Estimated by a model fitted to DFT

We ran ML-r²SCAN+rVV10 on Pm-3m YAg(111) on P3121 BeF2(10-10) (remark: this method failed a lab check: work of separation) and found that its work of separation W_sep is 1.24 J/m².
We ran ML-r²SCAN+rVV10 on Pm-3n V3Sn(100) on R-3m LiPb(10-11) and found that its work of separation W_sep is 2.14 J/m².
We ran ML-r²SCAN+rVV10 on CrN (100) [Fm-3m] covered by AuSn4 (010) [Ccce] (remark: this method failed a lab check: work of separation) and found that its work of separation W_sep is 0.9 J/m².
When YF3 (010) [Pnma] covered by HoHg (110) [Pm-3m] is calculated with ML-r²SCAN+rVV10 (remark: this method failed a lab check: work of separation), the work of separation W_sep is 0.77 J/m².